Estimated by a model fitted to DFT

With ML-predicted r²SCAN+rVV10, we obtain for V(110) grown on Ni3P(100) a work of separation W_sep of 5.1 J m⁻².